Estimated by a model fitted to DFT

With surrogate HSE, we obtain for Al on Si's site next to C on Hf's site in HfSiO4 [I41/amd] a pair binding energy for neutral pair from neutral constituents (positive = bound) of 1.26 eV. With estimated HSE, we obtain for a complex of a substitutional palladium dopant and a substitutional vanadium dopant in cubic diamond (carbon) a pair binding energy for neutral pair from neutral constituents (positive = bound) of 3.04 eV. With surrogate HSE, we obtain for a complex of a calcium-on-zirconium substitution and manganese at an interstitial site (Ca$_\text{Zr}$–Mn$_\text{i}$) in baddeleyite (zirconia) (remark: shallow levels aren't counted) a trap depth E$_{c}$ − E$_{t}$ (-2/-1) of 1.25 eV. Calculations on Bi on Si's site next to Ti on Si's site in 4H-SiC [P63mc] with surrogate HSE yield a pair binding energy for neutral pair from neutral constituents (positive = bound) of 0.29 eV.